crystal  symmetry  case  theory  remark  result
Pd3TeSe3  R3m  -  ML-r2SCAN, quasi-harmonic to first order  -  r²SCAN orientation-averaged coefficient of linear thermal expansion at 300 K 11 10⁻⁶/K
SnHfSrS5(0001) surface  P312, trigonal  -  ML-r2SCAN+rVV10  -  surface energy per unit area 0.4 J m-2
Ra2CrPaO6  Fm-3m  -  ML-r2SCAN+U  -  average electron effective mass 9 mₑ
DySbTe3  Pnma, orthorhombic  tellurium vacancy (VTe)  ML-HSE06  further charges may be stable; 4f levels left out  charge-state transition level (-/0) referenced to the VBM 0.8 eV